## rhombohedral Cr2O6ScV (R3)
ML-r2SCAN+U shifted to the HSE06 gap results
estimated absorption edge offset above E_g: 0.057 eV

## C7H11RuN5O7 (P-1)
ML-r2SCAN+rVV10 results
Debye temp.: 324 K

## Mg(0001) deposited on MgF2(101)
ML-r2SCAN+rVV10 with HSE06 band edges results
remark: this method failed a lab check
hole injection barrier: 7.28 eV

## Mg3RhIn3Si2 (P-62m)
ML-r2SCAN results
product of bulk resistivity and mean free path (ρ_0λ) along the optimal axis: 13.4 ×10⁻¹⁶ Ω m²